Estimated by a model fitted to DFT

According to surrogate HSE06, interstitially diffusing Al with charge 0 in SiGe, ordered as zinc blende (the real alloy is random) has a long-range migration barrier of 1.52 eV.
At the surrogate HSE06 level, Se migration by the interstitial mechanism in ZrSiO4 in I41/amd (zircon-type, charge +6) shows a migration barrier of 2.28 eV.